Surrogate-model predictions for known or invented materials (not calculations):

Task: estimate the ML-DFT-r2SCAN result for an isolated Al solute atom in bct In.
Answer: dissolution energy from the elemental solute 0.55 eV

Q: What does ML-r2SCAN+D3 give for amorphous Sb₁₄Se₈₆ (at.%) (remark: a learned potential made the glass)?
A: The estimated bandgap without tail states is 1.24 eV.

Task: estimate the ML-DFT-r2SCAN result for a Bi₂O₅La(201) slab (Cmc2₁, no. 36).
Answer: WF 4.96 eV

Q: What does ML-r2SCAN with HSE06's shift give for amorphous Zn₁₇Si₁₇Te₂₁Se₄₅ (at.%) (remark: a learned potential made the glass; this method failed a lab check)?
A: The estimated Tauc bandgap Eg is 1.47 eV.